# Neural-network predictions for real and hypothetical materials

| Crystal | Functional | Remark | Young's modulus [GPa] |
|---|---|---|---|
| amorphous Ta65W31Al4 oxide | ML-r2SCAN+rVV10 | a learned potential made the glass | 64 |
| amorphous La91As9 oxide | ML-r2SCAN+rVV10 | a learned potential made the glass | 76 |